Rough figures, taken from calculations and perturbed at random

approximate HSE06 hybrid DFT predicts that a scandium-for-hafnium substitution complexed with an aluminum-for-hafnium substitution in monoclinic HfO<sub>2</sub> has a complex binding energy for Fermi energy at mid-gap (energy cost of separating the pair) of -0.08 eV. approximate HSE06 hybrid DFT predicts that the hydrogen interstitial complexed with a hafnium monovacancy in zircon-type HfO<sub>4</sub>Si (remark: v_Hf–H_i(-5) may not be converged; v_Hf(-4) may not be converged) has a complex binding energy for V<sub>Hf</sub>′′′′ + H<sub>i</sub>′ ⇌ (V<sub>Hf</sub>-H<sub>i</sub>)′′′′′ (energy cost of separating the pair) of -0.96 eV. approximate HSE06 hybrid DFT predicts that a tungsten monovacancy complexed with an oxygen-for-selenium substitution in 2H-Se<sub>2</sub>W has a complex binding energy for O<sub>Se</sub><sup>×</sup> + V<sub>W</sub>′ ⇌ (O<sub>Se</sub>-V<sub>W</sub>)′ (energy cost of separating the pair) of 0.75 eV. approximate HSE06 hybrid DFT predicts that Zn on Cu's site next to a vacancy of O in Cu2O (Pn-3m) has a complex binding energy for Zn<sub>Cu</sub><sup>•</sup> + V<sub>O</sub><sup>×</sup> ⇌ (Zn<sub>Cu</sub>-V<sub>O</sub>)<sup>•</sup> (energy cost of separating the pair) of 0.53 eV. approximate HSE06 hybrid DFT gives a hafnium-for-yttrium substitution complexed with a germanium-for-yttrium substitution in cubic O<sub>3</sub>Y<sub>2</sub> a complex binding energy for neutral defects (energy cost of separating the pair) of 2.46 eV. approximate HSE06 hybrid DFT gives Sn on Si's site next to interstitial F in alpha-quartz SiO2 (P3221) (remark: Sn_Si–F_i(+1) can rearrange into a lower defect; Sn_Si–F_i can rearrange into a lower defect; the host may rearrange around Sn_Si–F_i(+1); F_i(+1) can rearrange into a lower defect; F_i can rearrange into a lower defect) a complex binding energy for Sn<sub>Si</sub><sup>×</sup> + F<sub>i</sub><sup>•</sup> ⇌ (Sn<sub>Si</sub>-F<sub>i</sub>)<sup>•</sup> (energy cost of separating the pair) of 0.62 eV. approximate HSE06 hybrid DFT predicts that a nitrogen monovacancy complexed with antisite boron on the nitrogen sublattice in h-BN has a complex binding energy for B<sub>N</sub><sup>×</sup> + V<sub>N</sub><sup>×</sup> ⇌ (B<sub>N</sub>-V<sub>N</sub>)<sup>×</sup> (energy cost of separating the pair) of 1.84 eV. approximate HSE06 hybrid DFT gives a chlorine-for-tellurium substitution complexed with a silver-for-cadmium substitution in zinc blende CdTe a complex binding energy for Fermi energy at the conduction band edge (energy cost of separating the pair) of 0.25 eV. approximate HSE06 hybrid DFT predicts that a substitutional phosphorus dopant complexed with a substitutional gallium dopant in diamond-cubic Ge has a complex binding energy for Fermi energy at the conduction band edge (energy cost of separating the pair) of 0.65 eV. approximate HSE06 hybrid DFT gives an yttrium-for-zirconium substitution complexed with an aluminum-for-zirconium substitution in monoclinic O<sub>2</sub>Zr (remark: the host may rearrange around Al_Zr–Y_Zr(0)) a complex binding energy for neutral defects (energy cost of separating the pair) of 1.74 eV. approximate HSE06 hybrid DFT predicts that C on Si's site next to interstitial H in 4H-SiC (P63mc) has a complex binding energy for neutral defects (energy cost of separating the pair) of 2.29 eV. approximate HSE06 hybrid DFT predicts that the hydrogen interstitial complexed with a magnesium-for-aluminum substitution in α-Al<sub>2</sub>O<sub>3</sub> (R-3c, #167) has a complex binding energy for neutral defects (energy cost of separating the pair) of 6.46 eV.